All results below come from a machine-learned surrogate that estimates what the named method would give; none is a calculation or measurement. Some random noise has been added.

Modelling CuAu (101) bonded to tetragonal zirconia-type HfO2 (101) with 4.5e14 atoms/cm² of O in between (remark: this method failed a lab check: a work of adhesion's change between two substrates) with ML-estimated r²SCAN+rVV10, one finds that the work of separation is 1.2 J/m^2.
What does ML-estimated DFT (r2SCAN) give for the segregation energy (energy change on moving the dopant from inside the semiconductor to its most stable interface site) of one Ni atom in an interstitial position at the buried interface of NbGe2-covered Si (111) (remark: an idealized interface)? -1.8 eV.
In the case of an interface between CoSi2 and Ge (001) containing Cl at an interstitial site (remark: an idealized interface), the dopant segregation energy (positive if the dopant prefers the semiconductor interior to every interface site) from ML-estimated DFT (r2SCAN) is -3.7 eV.
Modelling one Cr atom in an interstitial position located at the Si (001)/a-TaYO4 boundary (remark: an idealized interface; a learned potential made the glass) with ML-estimated DFT (r2SCAN), one finds that the dopant segregation energy (best interface site relative to the semiconductor interior, negative if the interface is preferred) is 0.22 eV.
Note on S at a site normally held by Si at the interface of Ta2C on Si (001) (remark: an idealized interface): segregation energy (minimum dopant energy over interface sites minus its energy within the semiconductor) with ML-estimated DFT (r2SCAN) is -3.2 eV.
We report the ML-estimated r²SCAN+rVV10 separation energy per unit area (after relaxation, impurity kept on the side that minimizes the energy) for the AgMg (110)-on-ZnTiO3 (0001) interface carrying F impurities at 1.1e15 cm⁻² (remark: this method failed a lab check: a work of adhesion's change between two substrates) as about 1.1 J/m^2.
According to ML-estimated hybrid DFT (HSE06), the association energy for neutral defects (energy released on pairing) for Se on Ge's site next to Sn on Ge's site in diamond-cubic Ge (Fd-3m) equals about 1.0 eV.
Using ML-estimated hybrid DFT (HSE06), we find that the E_bind (> 0 is attractive) for neutral defects for silicon-site rhenium adjacent to the gold interstitial in zinc-blende SiGe (F-43m, an ordered alloy) is about 1.2 eV.
